Learned estimates of DFT results for known or invented materials

We ran ML-r²SCAN+rVV10 on melt-quenched amorphous Nb8Te85Se7 (remark: a learned potential made the glass) and found that its density is 5.60 g/cm³.
We ran ML-r²SCAN+rVV10 on Cs2CoNbTe4 (space group Fddd) and found that its formation energy is -0.76 eV/atom.
When Na(110)/Ti-terminated CaTiO3(010) (orthorhombic perovskite structure) is calculated with ML-r²SCAN+rVV10 with HSE06 band edges, the electron barrier is -0.12 eV.
We ran ML-r²SCAN+rVV10 on melt-quenched amorphous 29.9In2O3–53.2ZnO–16.9SiO2 (mol%) (remark: a learned potential made the glass) and found that its density is 5.84 g/cm³.
We ran ML-r²SCAN+rVV10 with HSE06 band edges on the TiN(100)–ML α-In2Se3 (tetrahedral In down) interface (remark: this method failed a lab check) and found that its electron barrier is -0.11 eV.
We ran ML-DFT-r2SCAN on amorphous Ni75O25 (remark: a learned potential made the glass) and found that its formation energy is -0.24 eV/atom.
When orthorhombic Ca2Sb2S7 (space group Imma, No. 74) is calculated with ML-r²SCAN, quasi-harmonic to first order, the mean linear thermal expansion at 300 K by r2SCAN is 14.4 10⁻⁶/K.
When the (11-1) surface plane of monoclinic Ra2(O2)F2 (space group C2/m, No. 12) (from the bulk band edges) is calculated with ML-DFT-r2SCAN, the ionization potential is 4.34 eV.